# Predictions of a model fitted to DFT for known or invented materials (not first-principles results)

Formula & Symmetry & Functional & Bulk modulus [GPa] \\
\hline
trigonal BrC$_2$Na$_2$ & P$\bar{3}$m1, no. 164 & ML-r2SCAN & 37 \\
KY6Pd6Pb2 & P-3 & ML-r2SCAN & 58 \\
tetragonal AlPd$_2$ScSr & I$\bar{4}$m2, no. 119 & ML-r2SCAN & 76 \\
BaCa3In2P & P21/c & ML-r²SCAN+rVV10 & 33 \\